Surrogate-model predictions.

* LiBe2AlS4 in Pmn21, (021) surface, from the bulk band edges: ML-DFT-HSE06 IP 7.16 eV
* SiGe (Ge fraction 0.3125)/SiGe (Ge fraction 0.9375), coherently strained to (001)-oriented Si0.75Ge0.25: ML-HSE06+SOC (remark: this method failed a lab check) valence band step from the second layer to the first layer -0.66 eV
* ScPd7Au4(0 1 -2) surface in P-1, no. 2: an ML model of the study of adsorption in HSE06 (starting from r2SCAN+rVV10's structures) HSE06 adsorption energy of CO -1.67 eV
* CaO–Al2O3 glass (77.3 mol% CaO, 22.7 mol% Al2O3): ML-r2SCAN+rVV10 (remark: a learned potential made the glass) Young's modulus of elasticity 84 GPa
* SrGaO in P4/nmm, no. 129, neutral vacancy on the Sr sublattice, Sr-rich: ML-DFT-r2SCAN formation energy E_f 3.78 eV
* Au2SnS2(1 0 0) surface in P21/c, no. 14: ML-DFT-r2SCAN IP 5.31 eV
* CuAl4GeO9 in Cc, no. 9: ML-r2SCAN+U heat of formation -2.75 eV per atom
* Ba3Ca2Sn2N6 in C2/c, no. 15, vacancy on the N sublattice, in the growth that favours it most: ML-r2SCAN with HSE06 band edges (remark: further charges may be stable) defect formation energy with EF halfway between the VBM and CBM 0.52 eV
* SrZnS2 in Pca21, no. 29: ML-DFT-r2SCAN B0 50.5 GPa
* Rb3Sr2US6 in C2/m: ML-r2SCAN+rVV10 estimated bandgap energy 1.54 eV
* amorphous Zn58Si42 oxynitride with 37% N: ML-r2SCAN+rVV10 (remark: a learned potential made the glass) formation energy E_f -1.67 eV per atom
* CaCu3Si2 in Cmcm: ML-revTPSS heat of formation -0.31 eV per atom